Output of a DFT surrogate (not first-principles results).

ML-DFT-r2SCAN run on Mo4N3 [C2/m], neutral N vacancy, N-rich finished: E_form = 1.2 eV
ML-r2SCAN with HSE06's shift run on non-crystalline In12Se59Te29 (remark: a learned potential made the glass; this method failed a lab check) finished: predicted E_g (Tauc) = 0.9 eV
ML-r2SCAN+rVV10 run on two-layer Zr2Se2O7F2 (remark: this method failed a lab check) finished: work of adhesion = 0.41 J m⁻²
ML-DFT-r2SCAN run on trigonal K2NbF6 [P-31m], (K_Nb + Nb_K) defect complex, charge: 0 finished: energy required to interchange two atoms on nearby lattice sites = 4.4 eV
ML-DFT-r2SCAN run on N-doped W at 500 K finished: segregation free energy at grain boundaries (ΔF_seg) = -2.9 eV
ML-r2SCAN+rVV10 run on Rb2O(111)/Cu3NbS4(110) interface (remark: this method failed a lab check) finished: interfacial work of separation = 0.9 J m⁻²
ML-r2SCAN+rVV10 run on Ca3SnO(110)/As2S3(010) interface (remark: this method failed a lab check) finished: interfacial work of separation = 1.2 J m⁻²
ML-DFT-HSE06 run on monoclinic SrGa2Sn2O8 [P21/c], Ga-on-Sr antisite defect (remark: further charges may be stable) finished: E(0/-) - E_VBM = 3.0 eV
ML-DFT-HSE06 run on orthorhombic SrY2S4 [Cmcm] finished: predicted bandgap = 2.2 eV
ML-DFT-r2SCAN run on monoclinic NaAg3Si2O6 [C2/m], neutral O-site vacancy, O-rich conditions finished: E_form = 4.0 eV
ML-DD-RSH-CAM run on monoclinic BaHf(PSe4)2 [C2/m], substitutional Rb on the Ba site (remark: further charges may be stable) finished: E(0/-) - E_VBM = 0.3 eV
ML-HSE06+D3 run on monoclinic YSe2 [C2/m] finished: predicted bandgap = 1.5 eV
ML-DFT-r2SCAN run on hexagonal RhPd2Mg3Ga3 [P-62m] finished: E_f = -0.6 eV per atom
ML-r2SCAN+rVV10 with HSE06 band edges run on monoclinic Cu2CdSnTe2Se2 [C2], substitutional Ga on the Cd site, in the growth limit that most favours this defect (remark: further charges may be stable) finished: formation energy ΔE_f with the Fermi level at the center of the bandgap = 0.3 eV
ML-r2SCAN+rVV10 run on tetragonal Zn9Ga3Bi4Te8 [I4/mcm], (001) facet finished: work function = 4.6 eV
ML-DFT-r2SCAN run on Zn-doped W at 500 K finished: segregation free energy at grain boundaries (ΔF_seg) = -0.9 eV
ML-r2SCAN+rVV10 run on non-crystalline Ti0.59Sn0.29Ga0.08Ba0.04O1.92 (remark: a learned potential made the glass) finished: modulus of elasticity = 117 GPa
ML-r2SCAN+D3 run on non-crystalline S30Se8Si62 (remark: a learned potential made the glass) finished: ΔE_form = -0.3 eV per atom
ML-DFT-r2SCAN run on LiAg2AsO4 [I-4], (110) surface, from the bulk band edges finished: valence band maximum below the vacuum level = 6.1 eV
ML-DFT-r2SCAN run on hexagonal Zr [P63/mmc], isolated Sb impurity finished: ΔH_sol (elemental solute reference) = -1.5 eV
ML-DFT-r2SCAN run on crystalline V3NbC4 gate electrode on a-Al2O3 (remark: a learned potential made the glass; this method failed a lab check) finished: effective work function = 4.3 eV
ML-r2SCAN+rVV10 with HSE06 band edges run on monolayer α-In2Se3 (octahedral In down)/NbC(100) (remark: this method failed a lab check) finished: Φ_Bn = -0.5 eV
ML-DFT-r2SCAN run on ZnHf2S4 [P-4m2], Hf and Zn on each other's sites, charge: 0 finished: energy required to interchange two atoms on nearby lattice sites = 1.9 eV
ML-r2SCAN+rVV10 run on non-crystalline Ti0.63Al0.32Nb0.05O1.865 (remark: a learned potential made the glass) finished: per-atom formation energy = -3.3 eV per atom